None of the values below was calculated or measured; each is a machine-learned estimate of what the named method would yield. Some random noise has been added.

Checked the surrogate r2SCAN interfacial work of separation for RuAl(110) on ζ-Fe2N-type W2C(101) with B at an areal density of 12.9 nm^-2 where the two meet (remark: not checked against measurements) and got 3.30 J/m².
With surrogate r2SCAN, the film-substrate work of separation (including relaxation, with the impurity remaining on the surface where it is more stable) for NiAl(110)/YOF(0001) (rhombohedral oxyfluoride structure) with 1.0e15 atoms/cm² of S between film and substrate (remark: not checked against measurements) is 0.3 J/m2.
For reference, the surrogate r2SCAN work of separation (relaxed separated slabs minus the joined interface, per unit area, with the impurity on its preferred side) for an interface holding 9.8 atoms of B per square nanometre between Be(0001) and NiSi2(110) (fluorite structure) (remark: not checked against measurements) is 1.9 J/m².
In this work, the relaxed adhesion energy (work per area to split the interface, minimized over which surface keeps the impurity) for Tl(0001) on Pd2Si(0001) (Fe2P structure) with 10.4 atoms of F per square nanometre between them (remark: not checked against measurements) at the surrogate r2SCAN level is about 0.93 J/m².
For an overlayer of Cu(001) on shcherbinaite-type V2O5(001) with 0.80 ML of S at the buried interface (remark: this method failed a lab check: a work of adhesion's change between two substrates), the surrogate r2SCAN+rVV10 work of separation (relaxed, with the impurity staying on whichever surface gives the lower energy) is 0.4 J/m2.
The short answer is that the surrogate r2SCAN relaxed separation energy per unit area for Na(110) in contact with SrF2(111) (fluorite structure) across an interface containing 12.5 S atoms per square nanometre (remark: not checked against measurements) is about 0.0 J/m2.
For a system consisting of Ba(110) on Ni2Si(210) (Co2Si structure) with Ti at an areal density of 8.9 nm^-2 between them (remark: this method has passed no lab check, and failed one on pairs that react), the surrogate r2SCAN+rVV10 work of adhesion (energy per area to part the interface into relaxed surfaces, leaving the impurity where the energy is lower) is 1.60 J/m2.
At the surrogate r2SCAN level, the impurity-modified work of separation for Cu(111) on RuO2(110) (rutile structure) with 0.13 ML of O where the two meet (remark: not checked against measurements) is 1.3 J/m2.
The relaxed film-substrate work of separation that surrogate r2SCAN assigns to a film of Cu(111) on Al-ended 211 MAX-type Nb2AlC(0001) with 9.4 H atoms per square nanometre at the interface (remark: not checked against measurements) is 1.72 J/m².
With surrogate r2SCAN, the relaxed work of adhesion for a layer of Cu(111) on a substrate of SiO2(101) (α-cristobalite structure) with 0.44 ML of F sandwiched between them (remark: not checked against measurements) is about 0.21 J/m2.
Here the relaxed work of separation for the AgMg(110)/Si-ended 312 MAX-type Ti3SiC2(0001) boundary decorated with B at a coverage of 1/2 ML (remark: this method has passed no lab check, and failed one on pairs that react) is given by surrogate r2SCAN+rVV10 as about 1.81 J/m².
The surrogate r2SCAN functional places the relaxed separation energy per unit area for a layer of Ir(111) on a substrate of wurtzite-type GaN(10-10) with 0.19 ML of B sandwiched between them (remark: not checked against measurements) at about 2.5 J/m².
In the surrogate r2SCAN description of Ta(110) deposited over a sheet density of 4.0e14 B atoms per cm² on TiO2-ended cubic perovskite-type SrTiO3(001) (remark: not checked against measurements), the relaxed adhesion energy (work per area to split the interface, minimized over which surface keeps the impurity) is 2.5 J/m².
